Surrogate-model predictions

crystal  space group  system  theory  result
BN  F$\bar{4}$3m  pair made of Cu at an interstitial site and Ni at an interstitial site  estimated hybrid DFT (HSE06)  pairing energy (neutral defects, positive if bound) 1.44 eV
ferroelectric orthorhombic HfO$_2$  -  pair made of Lu replacing Hf and W replacing Hf  estimated hybrid DFT (HSE06)  pairing energy (neutral defects, positive if bound) 3.15 eV
hexagonal La$_2$O$_3$  P$\bar{3}$m1  pair made of Ga replacing La and K at an interstitial site  estimated hybrid DFT (HSE06)  pairing energy (($\mathrm{Ga_{La}}$–$\mathrm{K_{i}}$)$^{2+}$ from $\mathrm{Ga_{La}}^{+}$ + $\mathrm{K_{i}}^{+}$, positive if bound) 0.43 eV
InP  -  pair made of B replacing In and Ga replacing P  estimated hybrid DFT (HSE06)  pairing energy (($\mathrm{B_{In}}$–$\mathrm{Ga_{P}}$)$^{-}$ from $\mathrm{B_{In}}^{0}$ + $\mathrm{Ga_{P}}^{-}$, positive if bound) 0.53 eV
alpha-Al$_2$O$_3$  -  pair made of Re replacing Al and an O vacancy defect  estimated hybrid DFT (HSE06)  pairing energy (($\mathrm{Re_{Al}}$–$\mathrm{v_{O}}$)$^{2-}$ from $\mathrm{Re_{Al}}^{2-}$ + $\mathrm{v_{O}}^{0}$, positive if bound) 2.57 eV
AlN  -  pair made of Ba replacing Al and Ti replacing Al  ML-hybrid DFT (HSE06)  pairing energy (($\mathrm{Ba_{Al}}$–$\mathrm{Ti_{Al}}$)$^{0}$ from $\mathrm{Ba_{Al}}^{-}$ + $\mathrm{Ti_{Al}}^{+}$, positive if bound) 0.94 eV
diamond cubic Si  Fd-3m  Ag on Si's site next to Ag on Si's site  ML-predicted hybrid DFT (HSE06)  pairing energy (($\mathrm{Ag_{Si}}$–$\mathrm{Ag_{Si}}$)$^{-}$ from $\mathrm{Ag_{Si}}^{-}$ + $\mathrm{Ag_{Si}}^{0}$, positive if bound) 1.82 eV
α-quartz SiO2  P3221  Ca on Si's site next to Ca on Si's site  ML-estimated hybrid DFT (HSE06)  pairing energy (($\mathrm{Ca_{Si}}$–$\mathrm{Ca_{Si}}$)$^{2-}$ from $\mathrm{Ca_{Si}}^{-}$ + $\mathrm{Ca_{Si}}^{-}$, positive if bound) 1.41 eV
4H-SiC  P63mc  Cl on C's site next to Ti on C's site  estimated hybrid DFT (HSE06)  pairing energy (($\mathrm{Cl_{C}}$–$\mathrm{Ti_{C}}$)$^{0}$ from $\mathrm{Cl_{C}}^{0}$ + $\mathrm{Ti_{C}}^{0}$, positive if bound) 0.56 eV
zinc blende SiGe  F$\bar{4}$3m  pair made of a Ge vacancy defect and Li at an interstitial site, an ordered alloy  ML-predicted hybrid DFT (HSE06)  pairing energy (($\mathrm{v_{Ge}}$–$\mathrm{Li_{i}}$)$^{2-}$ from $\mathrm{v_{Ge}}^{3-}$ + $\mathrm{Li_{i}}^{+}$, positive if bound) 1.8 eV
β-Ga$_2$O$_3$  C2/m  pair made of Ge replacing Ga and Te replacing O  ML-estimated hybrid DFT (HSE06)  pairing energy (E$_F$ at midgap, positive if bound) 0.01 eV
GaN  -  pair made of interstitial Ga and H at an interstitial site  ML-estimated hybrid DFT (HSE06)  pairing energy (($\mathrm{Ga_{i}}$–$\mathrm{H_{i}}$)$^{4+}$ from $\mathrm{Ga_{i}}^{3+}$ + $\mathrm{H_{i}}^{+}$, positive if bound) -0.98 eV